A fitted model's guesses:

Ca2PtO4 (Pbam), N on O's site / ML-HSE06 hybrid DFT (remark: further charges may be stable) / (0/1-) charge transition level above the VBM: 1.78 eV
MgNiTe2 (#160), diffusion of interstitial Mg, ion charge: 2, path: the easiest / ML-HSE06 on a learned potential's paths / migration energy barrier: 0.43 eV
AsOCl in bilayer form / ML-r2SCAN+rVV10 (remark: this method failed a lab check) / separation energy per unit area: 0.213 J m⁻²
LaNi3O4 (Pm-3n) / ML-r2SCAN+U / plasma frequency ω_p: 2.04 eV
Rh2GeSb (#225) / ML-HSE06 hybrid DFT / estimated band-gap energy: 0.00 eV
Pbcn CaNb2O6(010) on Fm-3m K2S(110) / ML-r2SCAN+rVV10 with HSE06 band edges / E_v(CaNb2O6) - E_v(K2S): -2.14 eV
Cs3OCl (#62) / ML-r2SCAN+rVV10 (remark: without LO-TO splitting) / ω_max(Γ): 290 cm-1
CaGeVO5 (C2/c) / ML-r2SCAN+U / conduction-band effective mass: 1.94 mₑ
SrBrF (P212121) / ML-r2SCAN meta-GGA / ε(0): 7.9
GdCuZnAs2 (#156), Li_Zn defect, optimal growth conditions for forming the defect / ML-r2SCAN+rVV10 with HSE06 band edges (remark: further charges may be stable) / defect formation energy at mid-gap: -0.37 eV
Li2U3VSi3O15 (#19), T = 300 K / ML-r2SCAN+U / monoisotopic lattice thermal conductivity: 2.23 W m⁻¹ K⁻¹
Al2BiSb (#160) / ML-r2SCAN+rVV10 / shear elastic modulus: 28.9 GPa